Estimates, from a fitted model

Columns: ML-estimated lattice constant a [Å]; ML-estimated linear thermal expansivity [ppm/K]
cubic CeP₃ (Pm-3m) | 6.01 11.0
cubic Si₃Cu₃Te₂O₁₂ (Ia-3d) | 10.0 8.9
cubic Nb₀.₄Cu₀.₆SiNi (F-43m) | 5.80 10.8
rhombohedral Cs₁.₃₁Rb₀.₆₉SnCu₃F₁₂ (R-3m) | 7.9 18.9
cubic K₃MoCl₆ (Fm-3m) | 10.0 31.6
hexagonal CaIn₀.₁HgPb₀.₉ (P6₃/mmc) | 6.6 22.3
hexagonal Pd₁.₇₆Mn₀.₂₄Si (P-62m) | 7.6 14.4
CsCu2Ni2F9 (R-3m) | 6.7 16.9
rhombohedral LuGa₃(BiO₃)₄ (R32) | 8.3 6.7
tetragonal Al₂Os₂Tb (I4/mmm) | 4.83 8.2
tetragonal BaNb₀.₀₃Cr₀.₉₇OsAs₂ (I4/mmm) | 4.06 11.1
cubic Ti₀.₉₅₄Nb₀.₁₃₁Ta₀.₀₀₄Cr₁.₉₁₁ (Fd-3m) | 7.4 7.3
cubic Cu₁₀Mn₂Sb₄Te₁₃ (I-43m) | 9.4 12.5
AlH9C3 (P42/n) | 10.6 25.4
rhombohedral In₁₂Se (R-3m) | 9.6 24.9
Gd0.95Dy0.05GeBO5 (P31) | 8.0 6.4
P3VTe6 (P6322) | 8.1 17.1
CsFe2Br5 (I4/mcm) | 8.7 27.4
rhombohedral AgWF₅.₇₆Cl₀.₂₄ (R-3) | 7.1 22.4
cubic MnPd₃O₄ (Pm-3n) | 5.42 6.6
hexagonal Y₀.₀₃₂Mn₀.₁₇Fe₀.₀₄₈Zr₀.₁₇V₀.₁₇Co₀.₁₇Ti₀.₂₄ (P6₃/mmc) | 6.18 9.9
cubic ScCoBi (F-43m) | 6.8 12.3
cubic Gd₂Co₀.₀₆Ru₁.₉₄O₇ (Fd-3m) | 10.1 7.0
hexagonal Hg₃La (P6₃/mmc) | 6.3 20.8